Approximate values from a learned model for possibly hypothetical materials

ML-r²SCAN+rVV10 run on P42/mnm CoGa3(001) on P41212 TeO2(101) (remark: this method failed a lab check) finished: work of interfacial separation = 1.51 J/m²
ML-r²SCAN+rVV10 run on Fm-3m Al(100) on P4/nmm Bi2OS2(001) (remark: this method failed a lab check) finished: work of interfacial separation = 0.76 J/m²
ML-r²SCAN+rVV10 run on Ccce AuSn4(001) on Pnma YScO3(100), fit 2 (remark: this method failed a lab check) finished: work of interfacial separation = 0.80 J/m²
ML-r²SCAN+rVV10 run on Pm-3m YMg(110) on R-3m Sb2Te2Se(0001) (remark: this method failed a lab check) finished: work of interfacial separation = 1.60 J/m²
ML-r²SCAN+rVV10 run on hexagonal Sr(101̄0) on top of TmAlO₃(0001) (R3̄c) (remark: this method failed a lab check) finished: work of interfacial separation = 1.47 J/m²
ML-r²SCAN+rVV10 run on tetragonal CdGeAs₂(110) on top of hexagonal Pr(0001) (remark: this method failed a lab check) finished: work of interfacial separation = 2.39 J/m²
ML-r²SCAN+rVV10 run on tetragonal InBi(001) on top of rhombohedral Tl₂O(0001) (remark: this method failed a lab check) finished: work of interfacial separation = 0.32 J/m²
ML-r²SCAN+rVV10 run on Fm-3m Rb2PtCl6(100) on P4/nmm TaMoN(001) (remark: this method failed a lab check) finished: work of interfacial separation = 0.52 J/m²